Rough figures, taken from calculations and perturbed at random

[approximate HSE06] monoclinic HfO2, Ba_Hf-Lu_Hf pair (remark: the host may rearrange around Ba_Hf–Lu_Hf(-1); the host may rearrange around Ba_Hf(0)): binding energy (attraction positive) for Ba_Hf(0) + Lu_Hf(-1) → Ba_Hf–Lu_Hf(-1) = -0.05 eV
[approximate HSE06] α-quartz SiO2, germanium in place of one silicon atom paired with substitutional nitrogen on the oxygen sublattice: association energy for Ge_Si(0) + N_O(+1) → Ge_Si–N_O(+1) = -0.2 eV
[approximate r2SCAN] silicon, C_Si + V_Si complex in charge state -1, unpaired electrons: 1: diffusion barrier (in all three dimensions) = 3.06 eV
[approximate HSE06] wurtzite GaN, In atom occupying a Ga site beside Ca in place of one Ga atom: stabilization energy of the pair in Ca_Ga(+1) + In_Ga(0) → Ca_Ga–In_Ga(+1) = 0.23 eV
[approximate HSE06] HfZrO4 (space group Pc), Al in place of one Zr atom next to Mg at a Hf site, an ordered alloy (remark: Al_Zr–Mg_Hf can rearrange into a lower defect): binding energy of the complex formed via Al_Zr(-1) + Mg_Hf(-2) → Al_Zr–Mg_Hf(-3) = -0.44 eV
[approximate HSE06] zinc-blende GaAs, As_Ga-As_Ga pair: pair binding energy at total charge +2 = -0.57 eV
[approximate r2SCAN] AlN (space group P63mc), 0 state of the He interstitial, wurtzite: rate-limiting migration barrier (along [0 0 1]) = 2.25 eV
[approximate HSE06] 4H-SiC (space group P63mc), single H interstitial in the first coordination shell of substitutional Ti on the Si site: binding energy with the Fermi level at the valence band's top = 0.94 eV
[approximate HSE06] Al2O3 (space group C2/m), migration of interstitial beryllium, θ-phase, charge +2: diffusion barrier (along [0 1 0]) = 0.8 eV
[approximate HSE06] bixbyite In2O3 (space group Ia-3), F on the O sublattice adjacent to N occupying one O site: +4/+3 level relative to the VBM = 0.49 eV